Surrogate-model predictions for known or invented materials (not calculations):

[ML-r²SCAN+D3] arsenic-antimony-selenium-sulfur glass (16 at.% As, 20 at.% Sb, 32 at.% Se and 32 at.% S) (remark: a learned potential made the glass): formation energy per atom = -0.11 eV per atom
[ML-r²SCAN+rVV10] Ag2SiS3 (001) with a LiRhO2 (10-14) overlayer (remark: this method failed a lab check): interfacial work of separation = 0.93 J m⁻²
[ML-r2SCAN] BaCa2TiO5 (space group Immm): high-frequency dielectric constant = 4.36
[ML-r²SCAN+rVV10] amorphous Hf41B40La19 oxynitride with 33% N (remark: a learned potential made the glass): density = 6.64 g/cm3
[ML-HSE06] BaO4Sr3 (space group #65), praseodymium at the strontium position (Pr_Sr) (remark: further charges may be stable; 4f levels left out): (+/0) CTL above the VBM = 4.20 eV
[ML-r²SCAN+rVV10] Sr5O4(OH)2 (space group R-3): effective mass of electrons = 0.54 m_0
[ML-HSE06] As6Ga2Mg5 (space group #55), vacant arsenic site (Va_As) (remark: further charges may be stable): (+/0) CTL above the VBM = 0.59 eV
[ML-r²SCAN+rVV10 with HSE06 band edges] Fm-3m LaMg3(110) on P2/c GdTaO4(010) (remark: this method failed a lab check; 4f levels left out): electron injection barrier = 0.65 eV
[ML-r²SCAN+U] CsCu2O2Tl (space group #81): valence-band hole effective mass = 2.08 m_0
[ML-r2SCAN] Tb2InRhO6 (space group R3c), at 300 K: lattice thermal conductivity κl in the absence of isotopic disorder = 5.8 W m⁻¹ K⁻¹
[ML-HSE06 + spin-orbit coupling] Hg0.5Mg0.5S/In0.5625Al0.4375P on InAs(110) (remark: this method failed a lab check): conduction-band offset (In0.5625Al0.4375P minus Hg0.5Mg0.5S) = 0.57 eV
[ML-HSE06] NbAl9O14F4 (space group I212121): predicted energy band gap = 4.86 eV